{"compound": "monoclinic Y2Os3B5", "space_group": "C2", "method": "ML-r2SCAN meta-GGA", "optical absorption per unit volume of a small spherical particle in water between 700 and 1350 nm [μm²/μm³]": 5.0}
{"compound": "cubic MnInMg4S8", "space_group": "F-43m", "method": "ML-r2SCAN meta-GGA", "optical absorption per unit volume of a small spherical particle in water between 700 and 1350 nm [μm²/μm³]": 6.9}
{"compound": "Sc3ZrN4", "space_group": "I4/mmm", "method": "ML-r2SCAN meta-GGA", "optical absorption per unit volume of a small spherical particle in water between 700 and 1350 nm [μm²/μm³]": 31}
{"compound": "Al2AgGe2Mo18As", "space_group": "P4/mmm", "method": "ML-r2SCAN meta-GGA", "optical absorption per unit volume of a small spherical particle in water between 700 and 1350 nm [μm²/μm³]": 3.3}
{"compound": "tetragonal La2TiRh4Ge3", "space_group": "P-4m2", "method": "ML-r2SCAN meta-GGA", "optical absorption per unit volume of a small spherical particle in water between 700 and 1350 nm [μm²/μm³]": 5.9}
{"compound": "cubic YMgIn6", "space_group": "Pm-3", "method": "ML-r2SCAN meta-GGA", "optical absorption per unit volume of a small spherical particle in water between 700 and 1350 nm [μm²/μm³]": 2.0}
{"compound": "orthorhombic MoAl2Si6", "space_group": "C222", "method": "ML-r2SCAN meta-GGA", "optical absorption per unit volume of a small spherical particle in water between 700 and 1350 nm [μm²/μm³]": 1.8}
{"compound": "tetragonal Y5Co4Pt", "space_group": "P4/mmm", "method": "ML-r2SCAN meta-GGA", "optical absorption per unit volume of a small spherical particle in water between 700 and 1350 nm [μm²/μm³]": 6.5}
{"compound": "tetragonal Sr2MgAl7", "space_group": "P-4m2", "method": "ML-r2SCAN meta-GGA", "optical absorption per unit volume of a small spherical particle in water between 700 and 1350 nm [μm²/μm³]": 4.4}
{"compound": "rhombohedral ZnPtTe3", "space_group": "R-3m", "method": "ML-r2SCAN+rVV10", "optical absorption per unit volume of a small spherical particle in water between 700 and 1350 nm [μm²/μm³]": 4.0}
{"compound": "Nb2As", "space_group": "Pnma", "method": "ML-r2SCAN meta-GGA", "optical absorption per unit volume of a small spherical particle in water between 700 and 1350 nm [μm²/μm³]": 4.5}
{"compound": "MnNiZn", "space_group": "Imm2", "method": "ML-r2SCAN meta-GGA", "optical absorption per unit volume of a small spherical particle in water between 700 and 1350 nm [μm²/μm³]": 7.2}
{"compound": "cubic Nb3PtN", "space_group": "Pm-3m", "method": "ML-r2SCAN meta-GGA", "optical absorption per unit volume of a small spherical particle in water between 700 and 1350 nm [μm²/μm³]": 4.3}
{"compound": "Sr7CaTe7Au32Se", "space_group": "P1", "method": "ML-r2SCAN meta-GGA", "optical absorption per unit volume of a small spherical particle in water between 700 and 1350 nm [μm²/μm³]": 6.0}
{"compound": "monoclinic SnSbAs2", "space_group": "Cm", "method": "ML-r2SCAN+rVV10", "optical absorption per unit volume of a small spherical particle in water between 700 and 1350 nm [μm²/μm³]": 2.7}
{"compound": "hexagonal HfMoSn", "space_group": "P-62m", "method": "ML-r2SCAN meta-GGA", "optical absorption per unit volume of a small spherical particle in water between 700 and 1350 nm [μm²/μm³]": 3.8}
{"compound": "Ca4Li9Si13", "space_group": "P-6m2", "method": "ML-r2SCAN meta-GGA", "optical absorption per unit volume of a small spherical particle in water between 700 and 1350 nm [μm²/μm³]": 7.1}
{"compound": "orthorhombic CeY9Al10Si6Ag3Pd2", "space_group": "Cmm2", "method": "ML-r2SCAN meta-GGA", "optical absorption per unit volume of a small spherical particle in water between 700 and 1350 nm [μm²/μm³]": 4.7}
{"compound": "hexagonal Zr4TeN2Bi", "space_group": "P-6m2", "method": "ML-r2SCAN meta-GGA", "optical absorption per unit volume of a small spherical particle in water between 700 and 1350 nm [μm²/μm³]": 5.1}
{"compound": "hexagonal Sc4Bi2SbS", "space_group": "P63/m", "method": "ML-r2SCAN+rVV10", "optical absorption per unit volume of a small spherical particle in water between 700 and 1350 nm [μm²/μm³]": 5.9}
{"compound": "rhombohedral NaCa3Pd8", "space_group": "R3m", "method": "ML-r2SCAN meta-GGA", "optical absorption per unit volume of a small spherical particle in water between 700 and 1350 nm [μm²/μm³]": 4.7}
{"compound": "ScMgRuPt", "space_group": "F-43m", "method": "ML-r2SCAN meta-GGA", "optical absorption per unit volume of a small spherical particle in water between 700 and 1350 nm [μm²/μm³]": 5.7}
{"compound": "trigonal TaCrC", "space_group": "P3m1", "method": "ML-r2SCAN meta-GGA", "optical absorption per unit volume of a small spherical particle in water between 700 and 1350 nm [μm²/μm³]": 4.0}
{"compound": "ScZrNi", "space_group": "Pnma", "method": "ML-r2SCAN meta-GGA", "optical absorption per unit volume of a small spherical particle in water between 700 and 1350 nm [μm²/μm³]": 5.3}